Estimates, from a fitted model

ML-estimated average atomic volume [Å³]
CsBa3Y3Ga3F25 = 14.51
La3CuSnSe7 = 26.1
cubic Yb0.3Y1.358Tm0.1Sc0.242O3 [Ia-3, cubic] = 14.36
orthorhombic As2BaO9VZn [Pbca, orthorhombic] = 13.89
Sr3Ga2Ge3O12 = 12.76
monoclinic SbHgO3SeF7 [P21/c, monoclinic] = 15.23
Li2NbVSe6 = 22.5
KHo(SeO4)2 = 14.62
RbEr2Ag3Se5 [Cmcm] = 25.2
ordered AlSe0.75S0.25 = 23.3
tetragonal InBSe2 [I4/mcm, tetragonal] = 21.8
BaRb2Hg2O4 = 22.6
FeAsH4FO5 = 9.79
Y2.96Ca0.04GaO6 = 13.42
ScGaTe3 = 30.3
trigonal GdBe2Sb2 [P-3m1, trigonal] = 21.1
Mg6Hg6Ga2O5F20 = 12.50
Na3TaSn2S8 = 24.1
Eu5Ga2Zn6 = 24.7
CeRe3B2 = 14.09
Sm2Mn3Tl6P6S18 = 24.1
K2Cr2.8Mn0.2Cl2F6 = 17.07
SrMg2Al2GeO8 = 12.98
Tc3Sb11 = 24.0
CsLaZnTeO6 = 14.38
FeMoIO4 = 17.86
K2Y4F9O2 = 14.18
ScGaB4 = 9.62
Nd2InCoO6 = 12.28
Mg32Zn16O65 = 10.27
LiH5C5 = 9.35
LiNd4CoO8 = 12.74